Learned estimates of DFT results for materials that may not exist (not calculations):

ML-r²SCAN+rVV10 gives WO3-Ta2O5 glass (molar ratio 79.5:20.5) (remark: a learned potential made the glass) a density (d) of 5.89 g cm⁻³. ML-r²SCAN+rVV10 gives amorphous Si47Al27Ti15Mg11 oxide (remark: a learned potential made the glass) a density (d) of 2.74 g cm⁻³.